Neural-network predictions for real and hypothetical materials (not calculations).

According to ML-r²SCAN, RbInSe2O8 (space group C2/m) has a mean electron effective mass of 0.55 m_e.
According to ML-r²SCAN, the CaNi₂Al₉(101) surface (space group I4₁/amd) has a work function of 3.94 eV.
According to ML-r2SCAN+rVV10 with HSE06 band edges, Cs₂ZrCl₆(110) with a W₂B(001) overlayer (remark: this method failed a lab check) has an electron barrier of 0.74 eV.
According to ML-r2SCAN+rVV10 with HSE06 band edges, MgO(100) with a LaMg₂(111) overlayer (remark: this method failed a lab check) has an electron barrier of 2.13 eV.
At the ML-r²SCAN level, amorphous Si₁₆.₉La₁₆.₁Sc₇.₂O₄₁.₉N₁₇.₉ (remark: a learned potential made the glass) shows a formation energy of -2.79 eV/atom.
According to ML-HSE06, Y₂Hf₃Ge₄ (space group P4₁2₁2) has an estimated band gap of 0.00 eV.
According to ML-r2SCAN+rVV10, monolayer MoSSe (S side down) on Ru(10-10) has a unrelaxed work of separation of 1.81 J/m².
According to ML-r2SCAN+rVV10 with HSE06 band edges, a Ta(110) coating on PbO(001) has an electron barrier of 0.52 eV.